Surrogate-model predictions

Q: What does ML-estimated HSE06 hybrid DFT give for Y on Ga's site next to Zn on Ga's site in wurtzite GaN (space group P63mc)?
A: The pair binding energy (positive means attraction) for (Y<sub>Ga</sub>–Zn<sub>Ga</sub>)<sup>×</sup> formed from Y<sub>Ga</sub><sup>×</sup> + Zn<sub>Ga</sub><sup>×</sup> is 0.12 eV.

Task: estimate the ML-HSE06 hybrid DFT result for Mo on Ga's site next to Nb on Ga's site in β-Ga2O3 (space group C2/m).
Answer: pair binding energy (positive means attraction) for (Mo<sub>Ga</sub>–Nb<sub>Ga</sub>)<sup>•</sup> formed from Mo<sub>Ga</sub><sup>×</sup> + Nb<sub>Ga</sub><sup>•</sup> 0.21 eV

Q: What does ML-estimated HSE06 hybrid DFT give for the As<sub>O</sub>–Se<sub>O</sub> pair in monoclinic ZrO<sub>2</sub>?
A: The pair binding energy (positive means attraction) for neutral defects is 0.7 eV.

Task: estimate the ML-predicted HSE06 hybrid DFT result for the Mg<sub>Si</sub>–N<sub>i</sub> pair in 4H-SiC.
Answer: pair binding energy (positive means attraction) for E<sub>F</sub> at the CBM -0.56 eV

Q: What does ML-predicted HSE06 hybrid DFT give for the Si<sub>O</sub>–Ta<sub>Hf</sub> pair in monoclinic HfO<sub>2</sub> (space group P2<sub>1</sub>/c)?
A: The pair binding energy (positive means attraction) for (Si<sub>O</sub>–Ta<sub>Hf</sub>)<sup>•</sup> formed from Si<sub>O</sub><sup>×</sup> + Ta<sub>Hf</sub><sup>•</sup> is 0.7 eV.

Q: What does ML-HSE06 hybrid DFT give for the P<sub>O</sub>–Sn<sub>Si</sub> pair in low quartz (SiO<sub>2</sub>)?
A: The pair binding energy (positive means attraction) for (P<sub>O</sub>–Sn<sub>Si</sub>)<sup>×</sup> formed from P<sub>O</sub><sup>×</sup> + Sn<sub>Si</sub><sup>×</sup> is 1.01 eV.

Task: estimate the surrogate HSE06 hybrid DFT result for the Mg<sub>Al</sub>–P<sub>O</sub> pair in α-Al<sub>2</sub>O<sub>3</sub> (space group R-3c).
Answer: pair binding energy (positive means attraction) for (Mg<sub>Al</sub>–P<sub>O</sub>)<sup>×</sup> formed from Mg<sub>Al</sub>′ + P<sub>O</sub><sup>•</sup> 0.62 eV